Estimated by a model fitted to DFT

Compound & Method & Remark & W$_{sep}$ [J m⁻²] \\
\hline
R-3m RbNdO2(0001) on Fm-3m ZrO2(111) & ML-predicted r2SCAN+rVV10 & - & 0.44 \\
Ba(110)/lithium niobate-type LiTaO$_{3}$(11$\bar{2}$0) interface & ML-predicted r2SCAN+rVV10 & this method failed a lab check: a work of adhesion's change between two substrates & 1.36 \\
Sr(111)/rhenium diboride-type ReB$_{2}$(10$\bar{1}$0) interface & ML-predicted r2SCAN+rVV10 & this method has passed no lab check, and failed one on pairs that react & 2.54 \\
Pbca ZnSb(010) on P-3m1 CaMg2As2(10-11) & ML-predicted r2SCAN+rVV10 & - & 0.6 \\
tetragonal MgGeP$_{2}$(101) on a tetragonal TlInSe$_{2}$(211) substrate & ML-predicted r2SCAN+rVV10 & - & 0.73 \\
Ba(110)/antifluorite-type Na$_{2}$O(110) interface & ML-predicted r2SCAN+rVV10 & this method failed a lab check: a work of adhesion's change between two substrates & 0.83 \\
orthorhombic NiB(010) on a tetragonal TiAl(001) substrate & ML-predicted r2SCAN+rVV10 & - & 4.53 \\
hexagonal Zr$_{5}$Si$_{3}$(10$\bar{1}$0) on a rhombohedral KPrTe$_{2}$(10$\bar{1}$4) substrate & ML-predicted r2SCAN+rVV10 & this method failed a lab check: work of separation & 1.41 \\
tetragonal MnPt(101) on a tetragonal MoO$_{2}$(100) substrate & ML-predicted r2SCAN+rVV10 & - & 1.62 \\
hexagonal WC(10$\bar{1}$1) on a tetragonal Hf$_{3}$Si$_{2}$(100) substrate & ML-predicted r2SCAN+rVV10 & - & 4.39 \\
I4/mcm Nb5Si3(100) on P63mc GaN(10-10) & ML-predicted r2SCAN+rVV10 & this method failed a lab check: work of separation & 2.66 \\
cubic PbS(100) on a cubic ScNiBi(110) substrate & ML-predicted r2SCAN+rVV10 & - & 1.35 \\
cubic Mo$_{3}$Ge(100) on a SiO$_{2}$(110) (I$\bar{4}$2d) substrate & ML-predicted r2SCAN+rVV10 & this method failed a lab check: work of separation & 2.93 \\
Fm-3m ScSe(100) on Pm-3m TiRu(100) & ML-predicted r2SCAN+rVV10 & - & 2.62 \\
Cd(0001)/rock salt-type LiCl(001) interface & ML-predicted r2SCAN+rVV10 & this method failed a lab check: a work of adhesion's change between two substrates & 0.32 \\
tetragonal InBi(001) on a SiO$_{2}$(001) (P4$_{1}$2$_{1}$2) substrate & ML-predicted r2SCAN+rVV10 & this method failed a lab check: work of separation & 0.86 \\
tetragonal TaP(103) on an orthorhombic Ga(100) substrate & ML-predicted r2SCAN+rVV10 & - & 1.48 \\
tetragonal Nb$_{5}$Si$_{3}$(100) on a monoclinic TaON(100) substrate & ML-predicted r2SCAN+rVV10 & this method failed a lab check: work of separation & 2.26 \\
cubic Mo(110) on a hexagonal NbN(10$\bar{1}$0) substrate & ML-predicted r2SCAN+rVV10 & - & 3.81 \\
F-43m CdS(110) on Pm-3m Ca3SnO(110) & ML-predicted r2SCAN+rVV10 & - & 1.28 \\
orthorhombic Bi$_{2}$SiO$_{5}$(110) on a cubic K$_{3}$OI(100) substrate & ML-predicted r2SCAN+rVV10 & - & 1.27 \\
Cmcm ZrSi(001) on P2/c ScTaO4(110) & ML-predicted r2SCAN+rVV10 & this method failed a lab check: work of separation & 1.48 \\
hexagonal V$_{2}$GaC(10$\bar{1}$0) on a cubic Li(110) substrate & ML-predicted r2SCAN+rVV10 & - & 1.65 \\
Fd-3m CoAl2O4(100) on F-43m CdS(100) & ML-predicted r2SCAN+rVV10 & - & 2.07 \\
Ni(001)/TiO$_{2}$(100) (rutile type) interface & ML-predicted r2SCAN+rVV10 & this method failed a lab check: a work of adhesion's change between two substrates & 1.46 \\
hexagonal ThNi$_{2}$(0001) on a cubic Al(110) substrate & ML-predicted r2SCAN+rVV10 & - & 4.12 \\
hexagonal NbB$_{2}$(10$\bar{1}$1) on an orthorhombic Si$_{2}$N$_{2}$O(010) substrate & ML-predicted r2SCAN+rVV10 & this method failed a lab check: work of separation & 1.83 \\
hexagonal Os(0001) on a cubic InP(110) substrate & ML-predicted r2SCAN+rVV10 & this method failed a lab check: work of separation & 2.84 \\
hexagonal LaCu$_{2}$(10$\bar{1}$0) on a cubic NaF(100) substrate & ML-predicted r2SCAN+rVV10 & this method failed a lab check: work of separation & 0.45 \\
hexagonal Ti$_{2}$InN(10$\bar{1}$0) on an orthorhombic TaB(010) substrate & ML-predicted r2SCAN+rVV10 & - & 2.68 \\
orthorhombic Ga(111) on a hexagonal Zr$_{2}$InN(0001) substrate & ML-predicted r2SCAN+rVV10 & - & 3.51 \\
Rh(111)/SiO$_{2}$(110) (rutile type) interface & ML-predicted r2SCAN+rVV10 & this method failed a lab check: a work of adhesion's change between two substrates & 0.95 \\